Surrogate-model predictions for materials that may not exist (not calculations)

With ML-LDA, we obtain for the (100) Pd5Sc2Ge surface [Pbam] a surface energy per unit area of 1.74 J m-2. Calculations on Cu on Mg's site in Mg2CdZnS4 [I-42m] with ML-r2SCAN with HSE06 band edges (remark: further charges may be stable) yield a charge-state transition level (+/0) referenced to the VBM of 0.51 eV.